Rough figures, taken from calculations and perturbed at random

monoclinic HfO2 (P21/c), first-neighbour pair formed by substitutional N on the O site and Sn on the Hf sublattice / approximate HSE06 (remark: some electrons of N_O–Sn_Hf(-3) may be the host's own) / charge-conserving binding energy for N_O(-1) + Sn_Hf(-2) → N_O–Sn_Hf(-3) -0.34 eV